| Compound | Space group | Case | Theory | Remark | Result |
|---|---|---|---|---|---|
| Cs4Al5As3S17 | Pmm2 | - | ML-r2SCAN+rVV10 | - | formation energy -1.01 eV per atom |
| ThCoC2 | Amm2 | (100) face | ML-DFT (r2SCAN) | - | work function 2.38 eV |
| two-layer AsI3 | - | - | ML-r2SCAN+rVV10 | this method failed a lab check | work of separation 0.209 J/m² |
| MnAs | P4/mmm | (001) surface | ML-DFT (r2SCAN) | - | surface energy 0.77 J/m² |
| Na4HfSe4 | I-42m | - | ML-G0W0 with spin-orbit coupling | - | estimated band gap 4.58 eV |
| ErMoN2 | P63/mmc | - | ML-hybrid DFT (HSE06) | 4f levels left out | estimated band gap 0.00 eV |
| La3ScO6 | P-1 | chlorine incorporated on the oxygen sublattice (Cl_O) | ML-r2SCAN with HSE06 band edges | further charges may be stable | transition level above valence band (+1/0) 4.53 eV |
| yttrium sulfide | Ia-3 | at T = 300 K | ML-r2SCAN+rVV10 | - | isotopically pure lattice thermal conductivity 6.1 W/(m K) |
| NiRh2S4 | Fd-3m | neutral Ni vacancy, Ni-rich | ML-DFT (r2SCAN) | - | formation energy 1.62 eV |
| monoclinic Co2Al9(001)/cubic BP(110) | - | - | ML-r2SCAN+rVV10 with HSE06 band edges | this method failed a lab check | electron barrier 1.37 eV |
| BaLiLaTe2O8 | R3 | - | ML-DFT (r2SCAN) | - | static dielectric constant 20.4 |
| ZnSe/In0.3125Al0.6875As on GaSb(001) | - | - | ML-HSE06 + spin-orbit coupling | this method failed a lab check | hole barrier from the first layer into the second -0.44 eV |